Estimates, from a fitted model

Among its properties, Tl2Sb2SeO3 has an ML-estimated direct band gap of 1.16 eV.
In0.98K0.02Te0.99 | ML-estimated direct gap E_g^d | 0.62 eV